Rough figures, taken from calculations and perturbed at random

Crystal & Symmetry & System & Method & Remark & Result \\
\hline
Cu₂O & Pn3̄m & H–H complex (Hᵢ–Hᵢ) & approximate HSE06 & - & (0/+1) charge transition level above the VBM 0.58 eV \\
cubic CaF₂ & - & La–La complex (LaCa–LaCa) & approximate HSE06 & - & (0/+1) charge transition level above the VBM 7.58 eV \\
MgO & - & B substitutional on Mg (BMg) & approximate HSE06 & - & (−1/0) charge transition level above the VBM 6.07 eV \\
alpha-quartz SiO2 & P3221 & Ga on Si's site next to interstitial H & approximate HSE06 & - & (−2/0) charge transition level above the VBM 6.71 eV \\
o-HfO₂ & Pca2₁ & Ti–Al complex (TiHf–AlHf) & approximate HSE06 & - & (−2/−1) charge transition level above the VBM 4.41 eV \\
Si & - & Fe–Au complex (Feᵢ–Au_Si) & approximate HSE06 & - & (0/+1) charge transition level above the VBM 1.28 eV \\
sinoite (Si₂N₂O) & - & vacancy–Al complex (VN–AlSi) & approximate HSE06 & Al_Si–v_N(+2) can rearrange into a lower defect; Al_Si–v_N can rearrange into a lower defect & (0/+2) charge transition level above the VBM 1.32 eV \\
HfSiO4 & I41/amd & P on Si's site next to Y on Hf's site & approximate HSE06 & - & (−2/0) charge transition level above the VBM 5.75 eV \\
ZnO & - & vacancy–Ga complex (VZn–GaZn) & approximate HSE06 & - & (0/+1) charge transition level above the VBM 0.92 eV \\
ordered Hf₀.₅Zr₀.₅O₂ & Pc & C–C complex (CO–CO), an ordered alloy & approximate HSE06 & a level of C_O–C_O may be missing & (0/+2) charge transition level above the VBM 3.66 eV \\
monoclinic Ga₂O₃ & - & vacancy–Be complex (VGa–BeGa) & approximate HSE06 & Be_Ga–v_Ga(-4) may not be converged; Be_Ga–v_Ga can rearrange into a lower defect & (−4/−3) charge transition level above the VBM 2.57 eV \\
4H-SiC & - & P–F complex (PC–FC) & approximate HSE06 & at or just beyond a band edge in HSE06 & (−1/0) charge transition level above the VBM 3.25 eV \\
InGaZnO4 & P2/m & Li on Zn's site next to Sn on In's site, an ordered alloy & approximate HSE06 & - & (0/+1) charge transition level above the VBM -0.41 eV \\
zinc-blende GaAs & F-43m & Ga on As's site next to interstitial H & approximate HSE06 & - & (−1/0) charge transition level above the VBM 0.79 eV \\
hexagonal BN & - & Mg–B complex (MgB–BN) & approximate HSE06 & B_N–Mg_B(-3) has rearranged away from the named sites; B_N–Mg_B(-3) may not be converged & (−3/−1) charge transition level above the VBM 4.72 eV \\
AlN & - & vacancy–Hf complex (VN–HfAl) & approximate HSE06 & - & (+2/+3) charge transition level above the VBM 0.3 eV \\
GaN & - & Zn–Ca complex (ZnGa–CaGa) & approximate HSE06 & the host may rearrange around Ca_Ga–Zn_Ga(+1) & (−1/+1) charge transition level above the VBM 0.56 eV \\